At the ML-r2SCAN meta-GGA level, LaNiO4 in P21/c shows a compression modulus of 116 GPa.
At the ML-r2SCAN+rVV10 level, K2PuHfSe4 in P2/m shows a compression modulus of 44 GPa.